Properties predicted by machine learning for real and hypothetical materials.

1. CuIn2AlTe4(100) (space group I-4): ML-r2SCAN surface energy per unit area 0.41 J/m^2
2. ErCuS2(111) (space group P21/c): ML-r2SCAN surface energy per unit area 0.62 J/m^2